Surrogate-model predictions

NdGa2 (10-12) [P6/mmm]/SrHfO3 (010) [Pnma]
functional: ML-r²SCAN+rVV10
remark: this method failed a lab check: work of separation
work of separation: 1.78 J/m²

ZrH2 (101) [I4/mmm]/V3B4 (001) [Immm]
functional: ML-r²SCAN+rVV10
work of separation: 3.73 J/m²

ScB12 (110) [Fm-3m]/ZrO2 (110) [Pca21]
functional: ML-r²SCAN+rVV10
remark: this method failed a lab check: work of separation
work of separation: 2.89 J/m²

InSe (0001) [P63/mmc]/SiO2 (001) [I-42d]
functional: ML-r²SCAN+rVV10
work of separation: 0.43 J/m²

MgAl2C2 (0001) [P-3m1]/PdF4 (110) [Fdd2]
functional: ML-r²SCAN+rVV10
work of separation: 3.75 J/m²

Ta2B (001) [I4/mcm]/LiCl (100) [Fm-3m]
functional: ML-r²SCAN+rVV10
remark: this method failed a lab check: work of separation
work of separation: 0.4 J/m²

Cmmm Ta5B6(111) on Pm-3m MgPd(110)
functional: ML-r²SCAN+rVV10
work of separation: 2.91 J/m²

I41md NbAs(101) on Cmcm CrB(010)
functional: ML-r²SCAN+rVV10
work of separation: 3.84 J/m²

MoP (10-11) [P-6m2]/Ga2O3 (100) [C2/m]
functional: ML-r²SCAN+rVV10
remark: this method failed a lab check: work of separation
work of separation: 1.16 J/m²

La10Si8O3 (10-10) [P6/mmm]/LuIr2 (111) [Fd-3m]
functional: ML-r²SCAN+rVV10
work of separation: 3.49 J/m²

ZrTe2 (0001) [P-3m1]/LiTl (110) [Pm-3m]
functional: ML-r²SCAN+rVV10
work of separation: 0.76 J/m²

HoRh (110) [Pm-3m]/Bi2Te2Se (0001) [R-3m]
functional: ML-r²SCAN+rVV10
remark: this method failed a lab check: work of separation
work of separation: 1.52 J/m²